Surrogate-model predictions

surrogate HSE06 gives the Ca_Zn-Li_In pair in crystalline InGaZnO4, with Ga and Zn ordered in rows an energy lowering upon pairing, Ca_Zn(+1) + Li_In(+1) → Ca_Zn–Li_In(+2) of 0.61 eV.